Surrogate-model predictions for materials that may not exist (not calculations)

- Hf2AlFe4Re3Ni7 (I-43m): ML-DFT (r2SCAN) longitudinal elastic wave velocity (v_l) 5.20 km/s